The following values are all machine-learning estimates of the named functional's results, rather than calculations or measurements. Some random noise has been added.

When the Lu/Si(110) interface with one Ti atom in an interstitial position (remark: an idealized interface) is treated with ML-estimated DFT (r2SCAN), the segregation energy (energy change on moving the dopant from inside the semiconductor to its most stable interface site) is -2.0 eV.
In the ML-estimated r²SCAN+rVV10 description of the Au(111)/Mo-ended MoB2(0001) junction incorporating Ti at 9.1 atoms per nm² (remark: this method has passed no lab check, and failed one on pairs that react), the relaxed work of separation (impurity left on the energetically preferred surface) is 4.44 J/m2.
The ML-estimated DFT (r2SCAN) number for the interfacial work of separation (both surfaces relaxed, impurity retained by the one that binds it more strongly) of the Cd(0001)/B-ended ZrB2(0001) interface after the addition of 1.3e15 Cr atoms per square centimetre (remark: not checked against measurements) is about 2.5 J/m2.
Result for the Zn_i defect where Hf5Ge3 meets SiGe(001) (remark: an idealized interface), ML-estimated DFT (r2SCAN) level, segregation energy (dopant energy at the best interface site minus that inside the semiconductor): -2.34 eV.
Method: ML-estimated DFT (r2SCAN); property: best-site segregation energy; structure: an interstitial Cl atom at the Ta2B (relaxed from COD 1511330)/Si(001) interface (remark: an idealized interface); value: -2.7 eV.
Evaluating the segregation energy (final minus initial energy as the dopant leaves the semiconductor interior for the best interface site) for substitutional Mg at the interface that Si(001) forms with Rh2Ge (remark: an idealized interface) with ML-estimated DFT (r2SCAN) gives -2.58 eV.
With the ML-estimated DFT (r2SCAN) functional, the interfacial segregation energy (energy at the preferred interface site, taking the semiconductor interior as zero) for the Pt_i defect at the plane of contact between V and Ge(001) (remark: an idealized interface) works out to about -3.2 eV.
For the NiAl(110)-on-ThO2(111) interface carrying N at 3.2 atoms per nm² (remark: not checked against measurements), ML-estimated DFT (r2SCAN) gives the impurity-modified work of separation as about 0.94 J/m2.
